Approximate values from a learned model for real and hypothetical materials (not simulated directly):

Q: What does ML-r2SCAN+rVV10 give for orthorhombic CuGeO3 (001) [Pmma]?
A: The tensile surface stress averaged over directions is 0.12 N/m.

Task: estimate the ML-DFT-r2SCAN result for tetragonal CaMg5Fe (100) [I-4m2].
Answer: tensile surface stress averaged over directions 0.52 N/m

Q: What does ML-DFT-r2SCAN give for tetragonal GaAg4 (105) [I4/mmm]?
A: The tensile surface stress averaged over directions is 1.27 N/m.

Task: estimate the ML-DFT-r2SCAN result for hexagonal YAg6Sb6 (10-11) [P6/mmm].
Answer: tensile surface stress averaged over directions 0.86 N/m